Surrogate-model predictions

With ML-predicted HSE06, we obtain for the C_O–Be_Hf complex in baddeleyite-type hafnium dioxide (remark: shallow levels aren't counted) a transition level above valence band (+4/+2) of 2.25 eV.